SrCuAs [P63/mmc, hexagonal], Cu_Sr center / ML-r2SCAN with HSE06 band edges (remark: further charges may be stable) / trap level E_t − E_v (0/−) 0.00 eV